Surrogate-model predictions

Task: estimate the ML-predicted r2SCAN+rVV10 result for a Bi2Te2S(0001)/RbAgO(110) stack.
Answer: work of separation W_sep 0.35 J m-2

Task: estimate the ML-predicted r2SCAN+rVV10 result for a La2GeI2(0001)/strontium pyroniobate (010) stack.
Answer: work of separation W_sep 0.26 J m-2

Q: What does ML-predicted r2SCAN+rVV10 give for a tantalum nitride (10-10) (P-6m2)/bismuth selenide (0001) stack (remark: this method failed a lab check: work of separation)?
A: The work of separation W_sep is 0.31 J m-2.

Q: What does ML-predicted r2SCAN+rVV10 give for a molybdenum phosphide (10-11)/gallium antimonide (110) stack (remark: this method failed a lab check: work of separation)?
A: The work of separation W_sep is 1.92 J m-2.